We used a machine-learned model to estimate what the named method would give for every value below; these are not calculations or measurements. Some random noise has been added.

The best-site segregation energy (interface minus semiconductor interior) for an extra Zn atom between lattice sites located at the Si (111)/Hf5Ge3 boundary (remark: an idealized interface), according to ML-predicted DFT-r2SCAN, is about -2.80 eV.
For reference, the ML-predicted DFT-r2SCAN energy of segregation (dopant at the optimal interface site minus dopant in the semiconductor) for Zn at an interstitial site located at the Ge (001)/Ni3Si boundary (remark: an idealized interface) is -2.6 eV.
We consider one H atom in an interstitial position at the plane of contact between LaSi (FeB type) and Ge (110) (remark: an idealized interface), for which the ML-predicted DFT-r2SCAN segregation energy per dopant atom is -1.50 eV.
Note on GdSi2 on Si (110) with the Mo_i defect at the interface (remark: an idealized interface): interface segregation energy (lowest-energy interface site minus semiconductor bulk site) with ML-predicted DFT-r2SCAN is -2.8 eV.
With ML-predicted DFT-r2SCAN, the segregation energy per atom (most stable interface position minus a position inside the semiconductor) for interstitial Cu at the plane of contact between TiAl2 and Si (110) (remark: an idealized interface) is -2.07 eV.
Going by ML-predicted DFT-r2SCAN, the minimum segregation energy (interface minus semiconductor interior, at the most favourable site) for a substitutional Sb atom at the interface of Si (001) with an overlayer of Ti2Cu3 (remark: an idealized interface) should be -1.3 eV.
ML-predicted DFT-r2SCAN dopant segregation energy (positive if the dopant prefers the semiconductor interior to every interface site) for the CaGe/SiGe (001) heterointerface hosting an interstitial Pd atom (remark: an idealized interface): -1.31 eV.
Going by ML-predicted DFT-r2SCAN, the interface segregation energy for Ni at an interstitial site at the Ta0.9Nb0.1O2.5/Si (001) interface (remark: an idealized interface; a learned potential made the glass) should be -0.07 eV.
For interstitial B placed at the TaGe2-on-Si (001) interface (remark: an idealized interface), we find the ML-predicted DFT-r2SCAN segregation energy (negative when the best interface site is more stable than a site inside the semiconductor) to be about -3.4 eV.
